Calculated results with some random noise added

HfZrO4 (Pc), interstitial H atom and Sc at a site normally held by Hf side by side, an ordered alloy
functional: approximate HSE06
binding energy of the -2 complex: 0.01 eV